Machine-learning estimates, not calculations

crystal & method & remark & interface separation energy [J/m2] \\
\hline
C15 ScNi₂(110) on a cubic RbCl(110) substrate & ML-predicted r2SCAN+rVV10 & this method failed a lab check: work of separation & 0.8 \\
hexagonal Ti(10-11) on a monoclinic TaAs₂(10-1) substrate & ML-predicted r2SCAN+rVV10 & - & 4 \\